crystal & symmetry & system & theory & remark & result \\
\hline
In(101) (I4/mmm) contact to V$_2$MoO$_8$(010) (Cmm2) & - & - & ML-r2SCAN+rVV10 with HSE06 band edges & this method failed a lab check & electron barrier -0.1 eV \\
Mg6WSr2O9 & C2/m & - & ML-r2SCAN+U & - & bulk modulus 138 GPa \\
interface between crystalline Ni$_3$ScN$_4$ and amorphous Al$_2$O$_3$ & - & - & ML-r2SCAN & a learned potential made the glass & unrelaxed work of separation 1.6 J/m² \\
trigonal SrIrPaO$_6$ & P-31c, trigonal & - & ML-r2SCAN & - & predicted band gap 0.2 eV \\
monoclinic La$_2$AlVO$_6$ & C2/m, monoclinic & gallium dopant on an aluminum site, growth conditions most conducive to defect formation & ML-r2SCAN with HSE06 band edges & further charges may be stable & formation energy with Fermi level in mid gap 0.0 eV \\
BaSnO$_3$/LaGaO$_3$ interface, pseudomorphic on LaAlO$_3$(001) & - & - & an ML model of a dielectric-dependent hybrid + SOC & this method failed a lab check & hole barrier from the first layer into the second -0.5 eV \\
Ru host with Al solute at T = 400 K & - & - & ML-r2SCAN & - & free energy of segregation to grain boundaries -0.4 eV \\
InSb$_{0.1875}$As$_{0.8125}$/Zn$_{0.4375}$Hg$_{0.5625}$Se interface, pseudomorphic on GaAs(001) & - & - & ML-HSE06 + SOC & this method failed a lab check & hole barrier from the first layer into the second 0.9 eV \\
tetragonal CsRb$_7$Sr$_{11}$YAs$_{11}$ & P4/nmm, tetragonal & at a temperature of 300 K & ML-r2SCAN+rVV10 & - & isotopically pure lattice thermal conductivity 0.8 W/(m K) \\
layered perovskite samarium dititanate & - & - & ML-r2SCAN & - & bulk modulus 169 GPa \\
Cs2Mg19Te20 & P-4m2 & - & ML-r2SCAN and r2SCAN+rVV10 & - & static permittivity 8 \\
GaAs0.125Sb0.875/ZnTe on InAs(110) & - & - & ML-HSE06 + SOC & this method failed a lab check & electron barrier from the first layer into the second 0.8 eV \\